Properties predicted by machine learning for real and hypothetical materials (not calculations)

Within ML-r2SCAN+rVV10 with HSE06 band edges, P6_3/mmc Zn(0001) on an Imma Zn2SnO4(010) [spinel (110)] substrate (remark: this method failed a lab check) is found to have an n-type barrier height of 0.3 eV. I4_1/amd Sn(101) on a P3_121 GeO2(10-10) substrate, fit 3 was studied in ML-r2SCAN+rVV10 with HSE06 band edges (remark: this method failed a lab check), where its n-type barrier height equals 1.7 eV. Within ML-r2SCAN+rVV10 with HSE06 band edges, P6_3/mmc PdTe(10-10) on a Cmcm Sr2Ta2O7(010) substrate (remark: this method failed a lab check) is found to have an n-type barrier height of 1.9 eV. Within ML-r2SCAN+rVV10 with HSE06 band edges, Fm-3m Ag(111) on P43212 SiO2(101), fit 3 (remark: this method failed a lab check) is found to have an n-type barrier height of 3.5 eV. Im-3m Ta(100) on a Pbca PdS2(001) substrate was studied in ML-r2SCAN+rVV10 with HSE06 band edges (remark: this method failed a lab check), where its n-type barrier height equals 0.4 eV. Fm-3m Pd(100) on F-43m AlAs(110) was studied in ML-r2SCAN+rVV10 with HSE06 band edges (remark: this method failed a lab check), where its n-type barrier height equals 0.9 eV. Pm-3m Ba3SnO(100) on an I4_1/amd Mg2NF(001) substrate was studied in ML-r2SCAN+rVV10 with HSE06 band edges (remark: this method failed a lab check), where its n-type barrier height equals 1.5 eV. I4/mcm Ni2B(211) on C2/m Y2Si2O7(110) was studied in ML-r2SCAN+rVV10 with HSE06 band edges (remark: this method failed a lab check), where its n-type barrier height equals 2.5 eV. Within ML-r2SCAN+rVV10 with HSE06 band edges, I4/mmm TiAl3(001) on an I4/mmm CaO2(001) substrate (remark: this method failed a lab check) is found to have an n-type barrier height of 2.7 eV. Imm2 Cu2SnTe3(101) on a C2/m BiSe2(100) substrate was studied in ML-r2SCAN+rVV10 with HSE06 band edges (remark: this method failed a lab check), where its n-type barrier height equals 0.3 eV. Within ML-r2SCAN+rVV10 with HSE06 band edges, Pm-3m MgPd(110) on a Pnma LaFeO3(100) substrate (remark: this method failed a lab check) is found to have an n-type barrier height of 1.1 eV. Pm-3m YB6(110) on an Immm Sr2PdO3(001) substrate was studied in ML-r2SCAN+rVV10 with HSE06 band edges (remark: this method failed a lab check), where its n-type barrier height equals 0.5 eV. Within ML-r2SCAN+rVV10 with HSE06 band edges, Im-3m Nb(100) on a Pnma SrZrO3(101) substrate (remark: this method failed a lab check) is found to have an n-type barrier height of 1.2 eV. Pm-3m LaZn(110) on P4/nmm BiOF(001) was studied in ML-r2SCAN+rVV10 with HSE06 band edges (remark: this method failed a lab check), where its n-type barrier height equals 0.5 eV. P6_3/m Ti3Se4(10-10) on a R-3c LaAlO3(11-20) substrate was studied in ML-r2SCAN+rVV10 with HSE06 band edges (remark: this method failed a lab check), where its n-type barrier height equals 0.9 eV. P6/mmm MgB2(0001) on a C2/c BiO2(100) substrate was studied in ML-r2SCAN+rVV10 with HSE06 band edges (remark: this method failed a lab check), where its n-type barrier height equals 0.5 eV.